Surrogate-model predictions

## wurtzite GaN, Ca_Ga-N_i complex
surrogate HSE06 results
association energy for Ca_Ga(-1) + N_i(0) → Ca_Ga–N_i(-1): 0.42 eV

## monoclinic Ga2O3, O vacancy paired with interstitial Ni
estimated HSE06 results
binding energy (positive if they attract) (v_O(0) + Ni_i(0) → v_O–Ni_i(0)): 0.63 eV

## θ-Al2O3, Mn substituting for Al next to P in place of one Al atom
estimated HSE06 results
binding energy, neutral complex from neutral partners: 1.84 eV

## 4H-SiC [P63mc], complex of a Mn interstitial and interstitial Na
surrogate HSE06 results
binding energy with the Fermi level at mid-gap: -0.04 eV

## tetragonal GeO2, nearest-neighbour configuration of B on the Ge sublattice and the Te-on-O substitution
surrogate HSE06 results
energy lowering upon pairing, B_Ge(+1) + Te_O(+4) → B_Ge–Te_O(+5): 3.75 eV

## wurtzite AlN [P63mc], Zn at an Al site beside La replacing an Al atom
surrogate HSE06 results
binding energy associated with La_Al(0) + Zn_Al(-1) → La_Al–Zn_Al(-1): 0.09 eV

## polar orthorhombic HfO2, one N atom in an interstitial position paired with substitutional La on the Hf site at nearest-neighbour distance
ML-HSE06 results
binding energy (positive if they attract) (La_Hf(-1) + N_i(-1) → La_Hf–N_i(-2)): 0.16 eV